Surrogate-model predictions

compound & method & ideal work of separation [J/m²] \\
\hline
tetragonal BaSrTi$_2$O$_6$ (110) [perovskite (100)]/tetragonal ZnGeP$_2$ (100) & estimated r²SCAN+rVV10 & 1.14 \\